These calculated values have been blurred a little, so none is exact

m-hafnia, Nb dopant on a Hf site complexed with a Si dopant on a Hf site (Nb_Hf–Si_Hf)
functional: approximate hybrid DFT (HSE06)
remark: some electrons of Si_Hf(-2) may be the host's own
binding energy Eb for n-type limit, EF = Ec (isolated defects minus complex): -0.24 eV